Surrogate-model predictions

ML-estimated r2SCAN+rVV10 predicts that I41/amd WB(001) on P-3m1 Tm2O2S(0001) (remark: this method failed a lab check: work of separation) has a work of separation of 1.6 J/m².